Calculated results with some random noise added

SiC [F-43m], Fe migration by the interstitial mechanism, 3C, charge 0, unpaired electrons: 2 by approximate HSE06 hybrid DFT -> migration energy (Em) for three-dimensional transport 2.94 eV
YOF [R-3m], diffusion of interstitial Mn, rhombohedral, triply positive, unpaired electrons: 4 by approximate HSE06 hybrid DFT (remark: r2SCAN's barrier changed by +0.32 eV from the smaller supercell to the larger, so it may not be converged in the cell's size; In r2SCAN a form with the displaced host atom further from the guest, or the host further rearranged, lies up to 0.4 eV below the lowest compact form; In r2SCAN the search met a form with two or more host atoms on other elements' sites, 2.9 eV under the path's top; The r2SCAN search in 96 sites also met a path whose top is at only about 2.0 eV; The lowest form's or the saddle's largest moves, in the smaller cell and then in HSE06, add up to over 0.8 Å, so HSE06's value is less sure) -> Em in the (0 0 1) plane 2.63 eV
AlN [P6_3mc], diffusion of interstitial Ni, wurtzite, doubly positive, unpaired electrons: 2 by approximate r2SCAN meta-GGA -> Em in the (0 0 1) plane 1.64 eV
C [Fd-3m], diffusion of the Bi_C-V_C complex, diamond-cubic, singly negative by approximate r2SCAN meta-GGA (remark: r2SCAN's barrier changed by -0.99 eV from the smaller supercell to the larger, so it may not be converged in the cell's size) -> migration energy (Em) for three-dimensional transport 10 eV
InP [F-43m], diffusion of the Be_In-V_In complex, zinc-blende, net charge -4 by approximate HSE06 hybrid DFT (remark: The guest and the vacancy have formal charges of one sign, so they may repel, and be kept together only by the definition) -> migration energy (Em) for three-dimensional transport 2.08 eV
Al2O3 [R-3c], Mg migration by the interstitial mechanism, corundum, charge +2 by approximate HSE06 hybrid DFT -> migration energy (Em) for three-dimensional transport 2.74 eV
TiO2 [P4_2/mnm], diffusion of interstitial As, rutile, net charge +5 by approximate r2SCAN meta-GGA (remark: The test that the top is a first-order saddle didn't settle) -> migration energy barrier along the [0 0 1] direction 0.8 eV
BAs [F-43m], Mg migration by the interstitial mechanism, zinc-blende, charge +2 by approximate r2SCAN meta-GGA -> migration energy (Em) for three-dimensional transport 2.03 eV
SnO2 [P42/mnm], Ru migration by the interstitial mechanism, rutile, charge +3, unpaired electrons: 1 by approximate HSE06 hybrid DFT (remark: r2SCAN's barrier changed by -0.32 eV from the smaller supercell to the larger, so it may not be converged in the cell's size; If the spin changes on the way, to 3 unpaired electrons, the barrier in r2SCAN could be as low as 1.95 eV; If the spin changes on the way, to 3 unpaired electrons, the barrier in HSE06 could be as low as 2.03 eV) -> migration energy barrier along the [1 -1 0] direction 2.42 eV
Si [Fd-3m], diffusion of interstitial Zr, diamond-cubic, singly positive, unpaired electrons: 3 by approximate r2SCAN meta-GGA (remark: If the spin changes on the way, to 1 unpaired electrons, the barrier in r2SCAN could be as low as 2.15 eV; If the spin changes on the way, to 1 unpaired electrons, the barrier in HSE06 could be as low as 2.20 eV) -> migration energy (Em) for three-dimensional transport 2.33 eV
Si2N2O [Cmc2_1], diffusion of interstitial Zr, orthorhombic, doubly positive, unpaired electrons: 2 by approximate r2SCAN meta-GGA -> migration energy barrier along the [0 0 1] direction 1.1 eV
AlAs [F-43m], diffusion of interstitial Ta, zinc-blende, net charge 0, unpaired electrons: 1 by approximate r2SCAN meta-GGA (remark: The search reached its limit of time before it had tried every likely hop, so a lower path is likelier than usual; If the spin changes on the way, to 3 unpaired electrons, the barrier in r2SCAN could be as low as 2.01 eV) -> migration energy (Em) for three-dimensional transport 1.82 eV
ZnTe [F-43m], Ca migration by the vacancy mechanism, zinc-blende, on Zn's site, paired with a vacancy of Zn, charge -2 by approximate r2SCAN meta-GGA -> migration energy (Em) for three-dimensional transport 1.68 eV
TiSi2 [Fddd], Pd migration by the vacancy mechanism, C54, on Ti's site, paired with a vacancy of Ti by approximate r2SCAN meta-GGA -> migration energy (Em) for three-dimensional transport 4.14 eV
LaAlO3 [R-3c], diffusion of interstitial Co, rhombohedral, net charge 0, unpaired electrons: 1 by approximate r2SCAN meta-GGA -> migration energy (Em) for three-dimensional transport 1.18 eV
BeO [P6_3mc], diffusion of interstitial Sb, wurtzite, triply positive by approximate r2SCAN meta-GGA (remark: In r2SCAN a form with the displaced host atom further from the guest, or the host further rearranged, lies up to 0.1 eV below the lowest compact form) -> migration energy (Em) for three-dimensional transport 2.62 eV
NiSi [Pnma], diffusion of the As_Si-V_Si complex, orthorhombic by approximate r2SCAN meta-GGA -> migration energy barrier along the [0 1 0] direction 2.01 eV
HfO2 [Pca2_1], diffusion of the Ti_Hf-V_Hf complex, polar orthorhombic, net charge -4 by approximate r2SCAN meta-GGA -> migration energy barrier along the [0 0 1] direction 2.34 eV
Sc2O3 [Ia-3], diffusion of interstitial Cl, bixbyite, singly negative by approximate r2SCAN meta-GGA (remark: In r2SCAN a form with the displaced host atom further from the guest, or the host further rearranged, lies up to 0.6 eV below the lowest compact form) -> migration energy (Em) for three-dimensional transport 1.81 eV
La2O3 [P-3m1], diffusion of interstitial W, hexagonal, doubly positive by approximate r2SCAN meta-GGA -> Em in the (0 0 1) plane 1.9 eV
ZnSe [F-43m], diffusion of interstitial W, zinc-blende, singly positive, unpaired electrons: 1 by approximate r2SCAN meta-GGA (remark: The search reached its limit of time before it had tried every likely hop, so a lower path is likelier than usual; If the spin changes on the way, to 3 unpaired electrons, the barrier in r2SCAN could be as low as 0.72 eV) -> migration energy (Em) for three-dimensional transport 0.87 eV
In2O3 [Ia-3], diffusion of interstitial Li, bixbyite, singly positive by approximate r2SCAN meta-GGA -> migration energy (Em) for three-dimensional transport 0.33 eV
Ta [Im-3m], diffusion of the Co_Ta-V_Ta complex, bcc by approximate r2SCAN meta-GGA -> migration energy (Em) for three-dimensional transport 2.01 eV
SrTiO3 [I4/mcm], diffusion of interstitial Hf, tetragonal, net charge +4 by approximate r2SCAN meta-GGA -> migration energy (Em) for three-dimensional transport 2.86 eV
WSe2 [P6_3/mmc], diffusion of interstitial Ru, bulk 2H, net charge 0, unpaired electrons: 2 by approximate r2SCAN meta-GGA -> Em in the (0 0 1) plane 0.7 eV
Ga2O3 [C2/m], diffusion of the S_O-V_O complex, β-phase, doubly positive by approximate HSE06 hybrid DFT -> migration energy barrier along the [0 1 0] direction 1.76 eV
BN [F-43m], diffusion of interstitial Ti, zinc-blende, doubly positive by approximate HSE06 hybrid DFT -> migration energy (Em) for three-dimensional transport 1.07 eV
GaAs [F-43m], diffusion of interstitial Be, zinc-blende, doubly positive by approximate r2SCAN meta-GGA -> migration energy (Em) for three-dimensional transport 0.46 eV
InGaZnO4 [P2/m], diffusion of interstitial W, ordered crystalline, net charge +4 by approximate r2SCAN meta-GGA (remark: In r2SCAN a form with the displaced host atom further from the guest, or the host further rearranged, lies up to 0.8 eV below the lowest compact form) -> migration energy barrier along the [0 1 0] direction 1.32 eV
ZnS [F-43m], diffusion of interstitial H, zinc-blende, singly positive by approximate HSE06 hybrid DFT -> migration energy (Em) for three-dimensional transport 0.53 eV
ZrSiO4 [I4_1/amd], diffusion of interstitial As, zircon-type, triply positive by approximate HSE06 hybrid DFT -> migration energy barrier along the [0 0 1] direction 0.94 eV
ZrO2 [P2_1/c], diffusion of interstitial Sb, monoclinic, singly negative by approximate HSE06 hybrid DFT -> Em in the (1 0 0) plane 1.62 eV